These calculated values have been blurred a little, so none is exact

{"formula": "diamond-cubic germanium", "sg": "Fd-3m", "case": "C–F defect pair (C(Ge)–F(i))", "xc": "approximate HSE06 hybrid DFT", "(+1/-1) thermodynamic transition level above the valence band edge [eV]": 0.38}
{"formula": "m-hafnium dioxide", "case": "W–O defect pair (W(Hf)–O(i))", "xc": "approximate HSE06 hybrid DFT", "remark": "W_Hf–O_i(+2) is lower with its parts further apart", "(+2/0) thermodynamic transition level above the valence band edge [eV]": 1.44}
{"formula": "sapphire (aluminium oxide)", "case": "C–Hf defect pair (CAl–HfAl)", "xc": "approximate HSE06 hybrid DFT", "remark": "C_Al–Hf_Al(0) has rearranged away from the named sites; C_Al–Hf_Al(-2) has rearranged away from the named sites", "(0/-2) thermodynamic transition level above the valence band edge [eV]": 5.59}